In place of calculations or measurements, all entries below give a machine-learned model's estimate of what the named method would yield. Some random noise has been added.

As for a cluster of one B and one C substituted next to a vacancy in Si, the overall cluster binding energy (all species neutral, positive when more stable than the fully separated parts) with ML-estimated DFT-HSE06 comes out at 1.4 eV.
The short answer is that the ML-estimated DFT-HSE06 association energy (positive = bound) for neutral defects for interstitial Mn next to interstitial Na in cubic Sc2O3 (Ia-3) is about 0.7 eV.
Question: For Al on Ge's site next to interstitial Fe in zinc-blende SiGe (F-43m, an ordered alloy), what is the binding energy of the complex for neutral pair from neutral constituents (positive means attraction) in ML-estimated DFT-HSE06? Answer: about 1.17 eV.
Our ML-estimated DFT-r2SCAN estimate of the interface segregation energy (lowest-energy interface site minus semiconductor bulk site) for aluminum at a site normally held by Si placed at the TaCr2-on-Si(111) interface (remark: an idealized interface) is -1.5 eV.
For the binding energy (positive if they attract) (between neutral defects) of a titanium–carbon defect pair (Ti$_{i}$–C$_{As}$) in AlAs, ML-estimated DFT-HSE06 yields 2.2 eV.
The table lists the ML-estimated DFT-HSE06 binding energy Eb (neutral defects, > 0 is attractive) for a nearest-neighbor Sc_i–Bi_Ge pair in zincblende GeSi (F-43m, no. 216, atomically ordered alloy) as 0.3 eV.
At the ML-estimated DFT-r2SCAN level, the dopant segregation energy for indium on a host lattice site located at the Si(001)/a-Ga0.7La0.3O1.5 boundary (remark: an idealized interface; a learned potential made the glass) is about -0.3 eV.
For the bulk-to-interface transfer energy (dopant energy at the best interface site minus that in the semiconductor) for one palladium atom in an interstitial position at the interface that SiGe(110) forms with V3Ge (remark: an idealized interface), the ML-estimated DFT-r2SCAN value is -1.5 eV.
Turning to the zinc adatom paired with one tellurium atom in place of a host S atom at nearest-neighbour distance in 1L WS2, the ML-estimated DFT-HSE06 pair dissociation energy (energy needed to split the neutral pair into isolated neutral defects) amounts to 0.59 eV.
For the best-site segregation energy for interstitial titanium where PdSi meets Ge(001) (remark: an idealized interface), the ML-estimated DFT-r2SCAN value is -2.72 eV.
What does ML-estimated DFT-r2SCAN give for the segregation energy per atom (most stable interface position minus a position inside the semiconductor) of a single vanadium interstitial at the boundary between Si(110) and a film of HfRu (remark: an idealized interface)? -3.3 eV.
With ML-estimated DFT-r2SCAN, the segregation energy (negative when the best interface site is more stable than a site inside the semiconductor) for selenium substituting for Ge at the buried interface of Pt2Sn3-covered Ge(110) (remark: an idealized interface) is -2.4 eV.
At the ML-estimated DFT-HSE06 level, the incremental interstitial binding energy for one manganese atom in an interstitial position held at a vacancy with two P on neighbouring lattice sites in diamond-cubic Ge (Fd-3m) (remark: all defects neutral) is 3.93 eV.
